# Learned estimates of DFT results for known or invented materials (not calculations)

## Cu (110)/1L-SnS contact
ML-r2SCAN+rVV10 with HSE06 band edges results
remark: this method failed a lab check
electron barrier: 0.72 eV

## LiSrPO4 (space group Imma)
ML-r2SCAN+U results
bulk modulus: 83 GPa